Machine-learning estimates for possibly hypothetical materials.

With ML-r²SCAN, we obtain for Ir2RuY5 (Pbam) a predicted energy gap of 0.00 eV.
Calculations on Sb on the Se site in BaSe2 (C2/c) with ML-HSE06 (remark: further charges may be stable) yield a (-/0) charge transition level above the VBM of 1.19 eV.
With ML-r²SCANh, we obtain for CN2Sr (R-3m) (remark: without LO-TO splitting) a top zone-centre optical mode of 2088 1/cm.
With ML-r²SCAN with hybrid band edges, we obtain for SiGe with an a-LaO1.29N0.14 overlayer (remark: a learned potential made the glass; this method failed a lab check) a conduction-edge offset (La1O1.29N0.14 relative to SiGe) of 1.63 eV.
With ML-r²SCAN+rVV10, we obtain for SiSnGaOx glass (Si:Sn:Ga = 39:36:25) (remark: a learned potential made the glass) a density of 4.42 g/cc.
Calculations on the (021) face of GeIrO4 (Cmmm) with ML-RPBE yield an E_ads(H) from RPBE of -1.04 eV.
Calculations on PtTi6Y2 (Pnnm) with ML-r²SCAN yield a G of 40.2 GPa.
Calculations on As12In4Li4SiZn12 (I23) with ML-HSE06 yield a predicted energy gap of 0.72 eV.